At the ML-r2SCAN+rVV10 level, TaRu(101) grown on RuAl2(001) shows a smallest cross-interface atomic separation of 2.51 Å.

At the ML-r2SCAN+rVV10 shifted to the HSE06 gap level, In3TlP4 [No. 215] shows a static refractive index n(0) of 3.19.

At the ML-r2SCAN+U level, CdCr3S6O24 [No. 146] shows a stiffness coefficient c44 of 41.6 GPa.

According to ML-r2SCAN0, of the electrons alone, at long wavelengths, Na2Ru3O6(O2) [P21/m] has a refractive index n of 2.61.

According to ML-r2SCAN+rVV10, PbGe2 [No. 129] has a −ε′/ε″ (633 nm) of 0.15.

According to ML-r2SCAN with HSE06 band edges, the HfH2/Si(110) metal-semiconductor junction, with segregated Bi (remark: this method failed a lab check) has a Schottky barrier height for holes of 0.82 eV.

According to ML-r2SCAN+rVV10, LuPd(111) grown on cubic GeTe(111) has a smallest cross-interface atomic separation of 2.57 Å.

At the ML-r2SCAN+U shifted to the HSE06 gap level, CrCa2BaO5 [No. 140] shows a long-wavelength refractive-index anisotropy of 0.047.